Neither calculated nor measured, every value below is a machine-learned model's estimate of what the named method would find. Some random noise has been added.

The ML-estimated HSE06 number for the pair dissociation energy (energy needed to split the neutral pair into isolated neutral defects) of a substitutional O atom paired with the C_i defect at nearest-neighbour distance in Ge is 2.6 eV.
The pair binding strength (energy by which the neutral pair lies below its separate neutral constituents) obtained with ML-estimated HSE06 for the Re_Ge substitutional defect immediately neighbouring W at an interstitial site in Ge is 2.61 eV.
For a vacancy with four C on neighbouring lattice sites in silicon after capturing an extra Ni atom between lattice sites (remark: all defects neutral), the interstitial-to-cluster binding energy expected from ML-estimated HSE06 is 1.12 eV.
Next is the nearest-neighbour configuration of Y at a site normally held by Si and one Zn atom in an interstitial position in Si, where ML-estimated HSE06 puts the neutral-state binding energy at 2.75 eV.
The trap binding energy (last interstitial only, all species neutral, positive if trapped) for the F interstitial trapped by a monovacancy with three Sn substituted in its first shell in silicon, according to ML-estimated HSE06, is about 2.43 eV.
